Compound & Symmetry & Case & Functional & Remark & Result \\
\hline
CaYCuTeSe2 & Cmcm & N at the Te position & ML-r²SCAN+rVV10 with HSE06 band edges & further charges may be stable & charge-state transition level (0/1−) referenced to the VBM 0.05 eV \\
In0.9375Ga0.0625As0.75Sb0.25/In0.1875Ga0.8125As0.1875Sb0.8125 heterojunction (substrate: In0.375Ga0.625As(001)) & - & - & ML-HSE06 + SOC & this method failed a lab check & VBM of In0.9375Ga0.0625As0.75Sb0.25 relative to In0.1875Ga0.8125As0.1875Sb0.8125 -0.31 eV \\
(001)-oriented Sm3Ir surface & Pnma & - & ML-r²SCAN & - & work function φ 2.84 eV \\
WB/AlN (0001) interface & - & - & ML-r²SCAN with HSE06 band edges & this method failed a lab check & Φ_Bn 2.82 eV \\
Ca2C & Fm-3m & La at the Ca position, under the most favorable growth conditions for the defect & ML-r²SCAN with HSE06 band edges & further charges may be stable & E_form (E_F at midgap) -0.16 eV \\
LaBiO2S & P21/m & - & ML-r²SCAN & - & static dielectric constant ε_0 27.8 \\
amorphous La0.6Hf0.4O1.7 on InGaP2 & - & - & ML-r²SCAN with hybrid band edges & a learned potential made the glass; this method failed a lab check & conduction-edge offset (barrier for electrons) 1.97 eV \\
RbCuFe2Br8 & C2/m & - & ML-r²SCAN+U+rVV10 & - & electron effective mass m* 10.4 m_0 \\